ML-r²SCAN with HSE06 band edges predicts that the point defect Al(Se) in MgSe in Fm-3m, no. 225 (remark: further charges may be stable) has a transition level above valence band (+1/0) of 1.74 eV.

ML-r²SCAN+rVV10 with HSE06 band edges predicts that the point defect Al(Mg) in Ca5MgTe6 in C2/m, no. 12 (remark: further charges may be stable) has a transition level above valence band (+1/0) of 1.26 eV.

ML-r²SCAN with HSE06 band edges gives the point defect F(O) in KZn2(BO3)Cl2 in R32, no. 155 (remark: further charges may be stable) a transition level above valence band (+1/0) of 4.26 eV.

ML-hybrid DFT (HSE06) predicts that Sb vacancy in GaSb in P63mc (remark: further charges may be stable) has a transition level above valence band (+1/0) of 0.17 eV.

ML-DD-RSH-CAM predicts that the point defect Va(Se) in ZnAlPSe in Pca21, no. 29 (remark: further charges may be stable) has a transition level above valence band (+1/0) of 1.53 eV.

ML-r²SCAN with HSE06 band edges gives the point defect Cr(Ga) in ordered Ga0.5Al1.5O3 in R-3, no. 148 (remark: further charges may be stable) a transition level above valence band (+1/0) of 1.96 eV.

ML-hybrid DFT (HSE06) gives interstitial O in SiC in P63mc (remark: further charges may be stable) a transition level above valence band (+1/0) of 0.30 eV.

ML-hybrid DFT (HSE06) gives the point defect Ge(i) in ordered Ge0.25Si0.75 in C2/m, no. 12 (remark: further charges may be stable) a transition level above valence band (+1/0) of 0.58 eV.

ML-r²SCAN with HSE06 band edges predicts that Ti vacancy in Ba2ZrTiO6 in Fm-3m (remark: further charges may be stable) has a transition level above valence band (+1/0) of 1.15 eV.

ML-hybrid DFT (HSE06) predicts that the point defect Co(Cu) in Cu2BeGeSe2S2 in C2, no. 5 (remark: further charges may be stable) has a transition level above valence band (+1/0) of 0.81 eV.

ML-hybrid DFT (HSE06) predicts that tungsten-site vanadium in Rb3Ag3W2O6F6 in R-3, no. 148 (remark: further charges may be stable) has a transition level above valence band (+1/0) of 0.45 eV.

ML-hybrid DFT (HSE06) gives the point defect F(Te) in AgCuCdSiTe4 in I-4, no. 82 (remark: further charges may be stable) a transition level above valence band (+1/0) of 1.13 eV.

ML-hybrid DFT (HSE06) predicts that Zn on Ag's site in AgCuZnGeSe4 in I-4 (remark: further charges may be stable) has a transition level above valence band (+1/0) of 0.88 eV.

ML-hybrid DFT (HSE06) gives the point defect Va(Sb) in BaSb2S6 in C2/c, no. 15 (remark: further charges may be stable) a transition level above valence band (+1/0) of 0.93 eV.

ML-r²SCAN+rVV10 with HSE06 band edges predicts that the point defect Sb(Se) in GeSe2 in P21/c, no. 14 (remark: further charges may be stable) has a transition level above valence band (+1/0) of 0.89 eV.

ML-r²SCAN with HSE06 band edges predicts that Ho on Au's site in LaAuOSe in P21 (remark: further charges may be stable; 4f levels left out) has a transition level above valence band (+1/0) of 1.69 eV.